ML-r2SCAN with HSE06 band edges gives TaNi₂Ga/Si(001) (remark: this method failed a lab check) an electron Schottky barrier of 0.47 eV.
ML-r2SCAN with HSE06 band edges gives SrSi on AlSb(001) (remark: this method failed a lab check) an electron Schottky barrier of 0.71 eV.
ML-r2SCAN with HSE06 band edges predicts that Hf₃Si₂/β-Ga₂O₃(100) (remark: this method failed a lab check) has an electron Schottky barrier of 0.11 eV.
ML-r2SCAN with HSE06 band edges predicts that TaS₂/CdZnTe₂(110) (remark: this method failed a lab check) has an electron Schottky barrier of 0.92 eV.
ML-r2SCAN with HSE06 band edges predicts that MoNi4 on ZnTe(001) (remark: this method failed a lab check) has an electron Schottky barrier of 1.48 eV.
ML-r2SCAN with HSE06 band edges gives TiCu/O-terminated diamond(110) (remark: this method failed a lab check) an electron Schottky barrier of 3.06 eV.
ML-r2SCAN with HSE06 band edges predicts that OsB2 on H-terminated diamond(111) (remark: this method failed a lab check) has an electron Schottky barrier of 4.72 eV.
ML-r2SCAN with HSE06 band edges gives Pd2Ge on c-BN(001) (remark: this method failed a lab check) an electron Schottky barrier of 3.41 eV.
ML-r2SCAN with HSE06 band edges gives NbB/Ga₂AsP(001) (remark: this method failed a lab check) an electron Schottky barrier of 1.01 eV.
ML-r2SCAN with HSE06 band edges gives Ta₂B/GaN(0001̄) (remark: this method failed a lab check) an electron Schottky barrier of 0.46 eV.
ML-r2SCAN with HSE06 band edges gives TaRh3 on AlN(0001) (remark: this method failed a lab check) an electron Schottky barrier of 3.25 eV.
ML-r2SCAN with HSE06 band edges gives VB/BeTe(110) (remark: this method failed a lab check) an electron Schottky barrier of 1.51 eV.
ML-r2SCAN with HSE06 band edges predicts that PdTe on Ge(110) (remark: this method failed a lab check) has an electron Schottky barrier of 0.68 eV.
ML-r2SCAN with HSE06 band edges predicts that ZrGa₂/BP(001) (remark: this method failed a lab check) has an electron Schottky barrier of 0.93 eV.
ML-r2SCAN with HSE06 band edges gives ScNiGa₂/CdSe(0001) (remark: this method failed a lab check) an electron Schottky barrier of -0.58 eV.
ML-r2SCAN with HSE06 band edges gives Ti₅Si₃/GaN(0001̄) (remark: this method failed a lab check) an electron Schottky barrier of 0.80 eV.
ML-r2SCAN with HSE06 band edges predicts that NbPd3 on GaP(110) (remark: this method failed a lab check) has an electron Schottky barrier of 1.22 eV.
ML-r2SCAN with HSE06 band edges gives TiAl on β-Ga2O3(100) (remark: this method failed a lab check) an electron Schottky barrier of 0.01 eV.
ML-r2SCAN with HSE06 band edges gives TaSn₂/ZnTe(110) (remark: this method failed a lab check) an electron Schottky barrier of 1.30 eV.
ML-r2SCAN with HSE06 band edges gives YC₂/CdSe(101̄0) (remark: this method failed a lab check) an electron Schottky barrier of -0.34 eV.
ML-r2SCAN with HSE06 band edges gives TiAl₃/CdS(0001) (remark: this method failed a lab check) an electron Schottky barrier of -0.30 eV.
ML-r2SCAN with HSE06 band edges gives Eu on β-Ga2O3(100) (remark: this method failed a lab check) an electron Schottky barrier of 0.02 eV.
ML-r2SCAN with HSE06 band edges gives RhSb/ZnS(001) (remark: this method failed a lab check) an electron Schottky barrier of 1.76 eV.
ML-r2SCAN with HSE06 band edges gives Fe on InAs(110) (remark: this method failed a lab check) an electron Schottky barrier of -0.51 eV.